Estimated by a model fitted to DFT

Al on Hf's site next to Sr on Hf's site in HfO2 in Pca21 was studied in estimated DFT-HSE06, where its binding energy E$_{b}$ for Al$_{Hf}$[-] + Sr$_{Hf}$[2-] → (Al$_{Hf}$–Sr$_{Hf}$)[3-] (energy cost of separating the pair) equals 0.11 eV. Within surrogate DFT-HSE06, a H interstitial defect adjacent to a Co interstitial defect in 2H-aluminium nitride is found to have a binding energy E$_{b}$ for Fermi energy at the valence band edge (energy cost of separating the pair) of -1.18 eV. Within ML-predicted DFT-HSE06, Na on W's site next to O on S's site in 2H-WS2 in P63/mmc is found to have a binding energy E$_{b}$ for Na$_{W}$[2-] + O$_{S}$[0] → (Na$_{W}$–O$_{S}$)[2-] (energy cost of separating the pair) of 0.98 eV. P on Hf's site next to interstitial C in HfZrO4 in Pc (an ordered alloy) was studied in ML-predicted DFT-HSE06, where its binding energy E$_{b}$ for P$_{Hf}$[0] + C$_{i}$[2-] → (P$_{Hf}$–C$_{i}$)[2-] (energy cost of separating the pair) equals 2.02 eV. Vacancy-mediated vanadium diffusion on the Si sublattice in diamond-cubic elemental silicon (singly positive) was studied in estimated DFT-r2SCAN, where its migration barrier equals 1.6 eV. Within ML-DFT-HSE06, a vanadium interstitial defect adjacent to a missing Si atom in α-quartz silicon(IV) oxide (remark: shallow levels aren't counted) is found to have a (-/2-) level relative to the valence band maximum of 5.24 eV. A Cu interstitial defect adjacent to La incorporated on the Zr sublattice in monoclinic zirconium oxide in P2$_{1}$/c was studied in ML-DFT-HSE06, where its binding energy E$_{b}$ for La$_{Zr}$[-] + Cu$_{i}$[2+] → (La$_{Zr}$–Cu$_{i}$)[+] (energy cost of separating the pair) equals 0.57 eV. Within surrogate DFT-HSE06, Ni incorporated on the Si sublattice adjacent to Cl incorporated on the O sublattice in hafnium(IV) silicate (HfSiO$_{4}$) in I4$_{1}$/amd (remark: shallow levels aren't counted) is found to have a (-/2-) level's depth below the conduction band minimum of 0.95 eV. Within ML-DFT-HSE06, a Be interstitial defect adjacent to Sr incorporated on the Al sublattice in α-aluminium oxide is found to have a binding energy E$_{b}$ for Fermi energy at the valence band edge (energy cost of separating the pair) of -0.43 eV. Interstitial B adjacent to Cl incorporated on the N sublattice in c-boron nitride was studied in ML-predicted DFT-HSE06, where its binding energy E$_{b}$ for Cl$_{N}$[+] + B$_{i}$[-] → (Cl$_{N}$–B$_{i}$)[0] (energy cost of separating the pair) equals 4.4 eV. Within estimated DFT-HSE06, a F interstitial defect adjacent to Br at a substitutional site in diamond-cubic germanium is found to have a binding energy E$_{b}$ for Br$_{Ge}$[3+] + F$_{i}$[-] → (Br$_{Ge}$–F$_{i}$)[2+] (energy cost of separating the pair) of 1.47 eV. Within estimated DFT-HSE06, P incorporated on the O sublattice adjacent to Ga incorporated on the O sublattice in A-type lanthanum(III) oxide (remark: shallow levels aren't counted) is found to have a (0/-) level's depth below the conduction band minimum of 1.8 eV. Interstitial Te (Te$_{i}$) diffusion in rhombohedral yttrium oxide fluoride (net charge 0) was studied in ML-estimated DFT-r2SCAN, where its migration barrier equals 1.24 eV. Interstitial O adjacent to a C interstitial defect in zircon (ZrSiO$_{4}$) was studied in surrogate DFT-HSE06 (remark: shallow levels aren't counted), where its (2-/4-) level relative to the valence band maximum equals 5.48 eV. C incorporated on the Si sublattice adjacent to C incorporated on the Si sublattice in beta-trisilicon tetranitride was studied in estimated DFT-HSE06 (remark: shallow levels aren't counted), where its (2-/4-) level relative to the valence band maximum equals 4.86 eV. Within surrogate DFT-HSE06, a Cl interstitial defect adjacent to Sr incorporated on the Be sublattice in wurtzite beryllium monoxide in P6$_{3}$mc is found to have a binding energy E$_{b}$ for Fermi energy at mid-gap (energy cost of separating the pair) of 0.73 eV. Pt at a substitutional site adjacent to B at a substitutional site in carbon (C) in Fd$\bar{3}$m was studied in ML-DFT-HSE06, where its binding energy E$_{b}$ for Fermi energy at the conduction band edge (energy cost of separating the pair) equals -1.55 eV. Within ML-predicted DFT-HSE06, Si incorporated on the O sublattice adjacent to Fe incorporated on the In sublattice in bixbyite indium sesquioxide in Ia$\bar{3}$ is found to have a binding energy E$_{b}$ for Fe$_{In}$[0] + Si$_{O}$[5+] → (Fe$_{In}$–Si$_{O}$)[5+] (energy cost of separating the pair) of 2.54 eV. Within surrogate DFT-HSE06, Ta incorporated on the Ga sublattice adjacent to La incorporated on the Ga sublattice in wurtzite gallium mononitride (remark: shallow levels aren't counted) is found to have a (+/0) level relative to the valence band maximum of 2.97 eV. Au on Si's site next to B on C's site in 4H-SiC in P63mc was studied in surrogate DFT-HSE06, where its binding energy E$_{b}$ for Au$_{Si}$[-] + B$_{C}$[-] → (Au$_{Si}$–B$_{C}$)[2-] (energy cost of separating the pair) equals 0.45 eV. F on As's site next to interstitial H in zinc-blende GaAs in F-43m was studied in ML-estimated DFT-HSE06, where its binding energy E$_{b}$ for F$_{As}$[0] + H$_{i}$[-] → (F$_{As}$–H$_{i}$)[-] (energy cost of separating the pair) equals 1.51 eV. Within ML-estimated DFT-HSE06, Br on O's site next to a vacancy of O in rutile GeO2 in P42/mnm is found to have a binding energy E$_{b}$ for Br$_{O}$[+] + V$_{O}$[0] → (Br$_{O}$–V$_{O}$)[+] (energy cost of separating the pair) of 0.8 eV. Within ML-estimated DFT-HSE06, Zr incorporated on the Cd sublattice adjacent to Ge incorporated on the Cd sublattice in zinc-blende cadmium(II) telluride in F$\bar{4}$3m is found to have a binding energy E$_{b}$ for Ge$_{Cd}$[0] + Zr$_{Cd}$[0] → (Ge$_{Cd}$–Zr$_{Cd}$)[0] (energy cost of separating the pair) of 0.27 eV. Within surrogate DFT-HSE06, Mg incorporated on the Zn sublattice adjacent to Ga incorporated on the O sublattice in wurtzite zinc monoxide (remark: shallow levels aren't counted) is found to have a (3+/+) level relative to the valence band maximum of 1.01 eV.